compound  space group  system  theory  remark  result
Li10TiAg4S9  No. 2  -  ML-DFT-r2SCAN  without LO-TO splitting  highest phonon wavenumber at q = 0 (without LO–TO splitting) 462 cm^-1
K3NaTe2S6  P21/c  -  ML-DFT-r2SCAN  -  ε_inf 4.19
non-crystalline Si-La-O-N (cation ratio Si:La = 77:23, N/(N+O) = 0.16)  -  -  ML-DFT-HSE06  a learned potential made the glass  predicted E_gap (incl. tail states) 4.78 eV
MgCdGe2As4  I-4  Li on Cd's site  ML-DFT-HSE06  further charges may be stable  (-/0) acceptor level above the valence band 0.01 eV